At the ML-DFT-r2SCAN level, the amorphous SiO2/HfO2 interface modified by an oxide layer of 75 at.% Y and 25 at.% Mg on a cation basis (remark: a learned potential made the glass; this method failed a lab check; the HfO2 is largely crystalline) shows a threshold shift of -0.390 V.
At the ML-DFT-r2SCAN level, the amorphous SiO2/HfO2 interface modified by an oxide layer of 50 at.% Na and 50 at.% Ta on a cation basis (remark: a learned potential made the glass; this method failed a lab check; the HfO2 is largely crystalline) shows a threshold shift of -0.982 V.
According to ML-DFT-r2SCAN, the amorphous SiO2/HfO2 interface modified by an oxide layer of 75 at.% Mo and 25 at.% Sm on a cation basis (remark: a learned potential made the glass; this method failed a lab check; the HfO2 is largely crystalline) has a threshold shift of -0.301 V.
At the ML-DFT-r2SCAN level, amorphous SiO2/HfO2 with an oxide layer of 50% In and 50% Y (remark: a learned potential made the glass; this method failed a lab check; the HfO2 is largely crystalline) shows a threshold shift of -0.263 V.
According to ML-DFT-r2SCAN, the amorphous SiO2/HfO2 interface modified by an oxide layer of 75 at.% Ge and 25 at.% V on a cation basis (remark: a learned potential made the glass; this method failed a lab check; the HfO2 is largely crystalline) has a threshold shift of -0.131 V.
According to ML-DFT-r2SCAN, the amorphous SiO2/HfO2 interface modified by an oxide layer of 75 at.% Al and 25 at.% P on a cation basis (remark: a learned potential made the glass; this method failed a lab check; the HfO2 is largely crystalline) has a threshold shift of 0.055 V.
At the ML-DFT-r2SCAN level, the amorphous SiO2/HfO2 interface modified by an oxide layer of 75 at.% Gd and 25 at.% Ag on a cation basis (remark: a learned potential made the glass; this method failed a lab check; the HfO2 is largely crystalline) shows a threshold shift of -0.717 V.
At the ML-DFT-r2SCAN level, the amorphous SiO2/HfO2 interface modified by an oxide layer of 75 at.% B and 25 at.% Ti on a cation basis (remark: a learned potential made the glass; this method failed a lab check; the HfO2 is largely crystalline) shows a threshold shift of -0.097 V.
At the ML-DFT-r2SCAN level, the amorphous SiO2/HfO2 interface modified by an oxide layer of 75 at.% Sm and 25 at.% Sc on a cation basis (remark: a learned potential made the glass; this method failed a lab check; the HfO2 is largely crystalline) shows a threshold shift of -0.424 V.
At the ML-DFT-r2SCAN level, amorphous SiO2/HfO2 with an oxide layer of 50% Ce and 50% Ta (remark: a learned potential made the glass; this method failed a lab check; the HfO2 is largely crystalline) shows a threshold shift of -0.438 V.
According to ML-DFT-r2SCAN, amorphous SiO2/HfO2 with an oxide layer of 75% Ac and 25% Po (remark: a learned potential made the glass; this method failed a lab check; the HfO2 is largely crystalline) has a threshold shift of -0.877 V.
At the ML-DFT-r2SCAN level, the amorphous SiO2/HfO2 interface modified by an oxide layer of 50 at.% Lu and 50 at.% V on a cation basis (remark: a learned potential made the glass; this method failed a lab check; the HfO2 is largely crystalline) shows a threshold shift of -0.120 V.